Estimated by a model fitted to DFT

{"formula": "Re(0001) on Ta2Si(101) (CuAl2 structure)", "xc": "surrogate r2SCAN+rVV10", "remark": "this method has passed no lab check, and failed one on pairs that react", "reversible work per unit area to separate the interface into two free surfaces [J/m²]": 4.94}
{"formula": "I4/mmm In(110) on Pm-3m TaIr3(111)", "xc": "surrogate r2SCAN+rVV10", "work per unit area to separate the interface into two free surfaces [J/m²]": 2.95}
{"formula": "Re(0001)/V-terminated V₃Si(111) (A15 structure) interface", "xc": "surrogate r2SCAN+rVV10", "remark": "this method has passed no lab check, and failed one on pairs that react", "reversible work per unit area to separate the interface into two free surfaces [J/m²]": 5.16}
{"formula": "Fm-3m NdSe(100) on Fm-3m PbSe(110)", "xc": "surrogate r2SCAN+rVV10", "remark": "this method failed a lab check: work of separation", "work per unit area to separate the interface into two free surfaces [J/m²]": 0.95}
{"formula": "trigonal CaMg₂Bi₂(101̄1)/orthorhombic Sr₃P₄(010) interface", "xc": "surrogate r2SCAN+rVV10", "work per unit area to separate the interface into two free surfaces [J/m²]": 0.6}
{"formula": "CrB-type NiB(010)/cubic CdS(110) interface", "xc": "surrogate r2SCAN+rVV10", "remark": "this method failed a lab check: work of separation", "work per unit area to separate the interface into two free surfaces [J/m²]": 0.91}
{"formula": "Pm-3m TbZn(100) on Imm2 Cu2GeTe3(010)", "xc": "surrogate r2SCAN+rVV10", "work per unit area to separate the interface into two free surfaces [J/m²]": 2.25}
{"formula": "rhombohedral Ni₃S₂(101̄1)/hexagonal CuAlO₂(101̄0) interface", "xc": "surrogate r2SCAN+rVV10", "remark": "this method failed a lab check: work of separation", "work per unit area to separate the interface into two free surfaces [J/m²]": 0.56}